Machine-learning estimates, not calculations

{"formula": "ZrO2", "sg": "P42/nmc", "case": "Fe migration by the interstitial mechanism, tetragonal, charge +3", "xc": "estimated HSE06", "migration barrier [eV]": 1.92}
{"formula": "3C-silicon carbide", "case": "Fe interstitial migration, 1+ charge state", "xc": "ML-predicted HSE06", "migration barrier [eV]": 2.61}